Surrogate-model predictions for possibly hypothetical materials (not simulated directly)

With ML-r²SCAN, we obtain for an amorphous SiO2–HfO2 dielectric stack incorporating a layer of B–Al–O with cation fractions of 75% B and 25% Al (remark: a learned potential made the glass; this method failed a lab check; the HfO2 is largely crystalline) a threshold voltage shift ΔVth of -0.11 V.

Calculations on Si13As43Te34Se10 glass with an ML model of a learned potential yield a mass density (ρ) of 4.6 g/cm³.

Calculations on Li4Ca3Si2N6 (Cc) with ML-r2SCAN+rVV10 yield an electron effective mass of 0.9 m₀.

Calculations on 31SiO2·29WO3·22TiO2·18ZnO glass with ML-r²SCAN (remark: a learned potential made the glass) yield an εs of 10.